Throughout this document, values are a machine-learned model's estimates of what the named functional would produce, not calculations or measurements. Some random noise has been added.

The pair stabilization energy (energy saved by combining two neutral defects into a neutral complex) obtained with ML-HSE06 for the 1NN complex of the N_i defect with one Bi atom in place of a host Te atom in ZnTe is about 2.18 eV.
For reference, the ML-HSE06 binding energy (neutral pair relative to its separate neutral parts, positive if bound) for a defect pair in ZnSe (F-43m) with Cr at a site normally held by Zn next to the Nb_i defect is 2.7 eV.
For the nearest-neighbour configuration of a single Ag interstitial and Mn at a site normally held by Zn in zinc-blende ZnSe (remark: all defects neutral), ML-HSE06 gives the defect-pair binding energy as 0.9 eV.
Checked the ML-HSE06 neutral complex binding energy for Ge substituting for Sc and the Pd interstitial on neighbouring sites in bixbyite Sc2O3 and got about 1.71 eV.
Modelling one As atom in place of a host O atom and the H-on-O substitution in adjacent positions in the BeO lattice with ML-HSE06, one finds that the binding energy (separated minus paired, all defects neutral) is about 0.1 eV.
If you need the pair binding strength (energy by which the neutral pair lies below its separate neutral constituents) for the Nb_Te substitutional defect adjacent to a vacancy left by a missing Mo atom in monolayer MoTe2, ML-HSE06 gives 3.4 eV.
If ML-HSE06 is used for a pair of adjacent defects in α-Al2O3 comprising Ni substituting for Al and the C interstitial, the resulting neutral-pair binding energy (positive when the pair is more stable than its separate neutral parts) is 2.2 eV.
The short answer is that the ML-HSE06 pairing energy (isolated neutral defects minus neutral pair, positive if bound) for the product of an extra Pt atom on the monolayer falling into an empty Mo lattice site in monolayer MoS2 is about 4.8 eV.
